Estimates for ideal, clean interfaces

With estimated r2SCAN+rVV10, we obtain for P42/n Hf3Ge(100) on P63/mmc Os(10-10) an interfacial work of separation of 5.2 J m-2.
With estimated r2SCAN+rVV10, we obtain for Cmcm V2B3(010) on Pm-3m ThRh3(100) an interfacial work of separation of 7.2 J m-2.
Calculations on R-3 SbI3(01-12)/R-3c CaCO3(10-14) with estimated r2SCAN+rVV10 yield an interfacial work of separation of 0.3 J m-2.
Calculations on Pm-3m TbMg(100)/Pm-3m CsPbBr3(100) with estimated r2SCAN+rVV10 (remark: this method failed a lab check: work of separation) yield an interfacial work of separation of 2 J m-2.
Calculations on Fm-3m Ca(111)/Pm-3m HfRu(111) with estimated r2SCAN+rVV10 yield an interfacial work of separation of 2.6 J m-2.
With estimated r2SCAN+rVV10, we obtain for P6/mmm ZrB2(10-11) on Fm-3m CoSi2(110) an interfacial work of separation of 3.6 J m-2.
With estimated r2SCAN+rVV10, we obtain for P63/mmc Ru(10-10)/Pm-3m TiRu(110) an interfacial work of separation of 5.3 J m-2.
With estimated r2SCAN+rVV10, we obtain for I4/mcm KInTe2(110)/P4mm PbTiO3(100) an interfacial work of separation of 0.5 J m-2.
Calculations on Fm-3m Cu(100)/P6/mmm FeSn(0001) with estimated r2SCAN+rVV10 yield an interfacial work of separation of 3.1 J m-2.
With estimated r2SCAN+rVV10, we obtain for Pnma PtSi(011)/Pm-3m SrTl(100) an interfacial work of separation of 2.1 J m-2.
Calculations on P63/mcm Zr5Ge3(10-10)/Pnma PrScO3(001) with estimated r2SCAN+rVV10 (remark: this method failed a lab check: work of separation) yield an interfacial work of separation of 2.4 J m-2.
Calculations on Pm-3m LaZn(110)/F-43m TmNiSb(110) with estimated r2SCAN+rVV10 (remark: this method failed a lab check: work of separation) yield an interfacial work of separation of 2.1 J m-2.
With estimated r2SCAN+rVV10, we obtain for Pmc21 ScAlN2(110) [wurtzite (10-10)]/P63/mmc BaAgSb(10-10) an interfacial work of separation of 1 J m-2.
With estimated r2SCAN+rVV10, we obtain for Pm-3m TmIn3(100)/C2/m Ga4GeO8(201) (remark: this method failed a lab check: work of separation) an interfacial work of separation of 1.9 J m-2.
With estimated r2SCAN+rVV10, we obtain for P42/nmc HfO2(100)/Imma BaPbO3(001) an interfacial work of separation of 2.1 J m-2.
Calculations on I4/mcm Cr5B3(001) on Fd-3m Bi2Ir2O7(100) with estimated r2SCAN+rVV10 yield an interfacial work of separation of 4.1 J m-2.